hexagonal Ta2AlC(0001)/cubic Ca3SnO(110) was studied in ML-r2SCAN+rVV10 with HSE06 band edges (remark: this method failed a lab check), where its electron barrier equals 0.58 eV.

Sc2Co5GaB2(111) [P4/mbm] was studied in ML-DFT-r2SCAN, where its work function equals 3.92 eV.